Task: estimate the ML-HSE06 + spin-orbit coupling result for the interface of GaAs0.875P0.125 with Hg0.5Zn0.5S0.6875Se0.3125 grown on GaAs(001).
Answer: predicted second layer's gap 1.28 eV

Task: estimate the ML-HSE06 + spin-orbit coupling result for In0.125Ga0.875As/In0.25Al0.75As0.1875Sb0.8125 on GaSb(001).
Answer: predicted second layer's gap 1.40 eV

Task: estimate the ML-HSE06 + spin-orbit coupling result for the interface of GaSb with Hg0.3125Cd0.6875S0.625Se0.375 grown on GaSb(001).
Answer: predicted second layer's gap 1.06 eV

Task: estimate the ML-HSE06 + spin-orbit coupling result for Hg0.4375Zn0.5625Te/In0.8125Ga0.1875As0.6875Sb0.3125 on GaSb(110).
Answer: predicted second layer's gap 0.115 eV